Surrogate-model predictions

wurtzite ZnO (space group P63mc), complex of substitutional N on the O sublattice and Ti substituting for Zn by ML-predicted HSE06 => Fermi-level-dependent binding energy at the conduction band's bottom 1.45 eV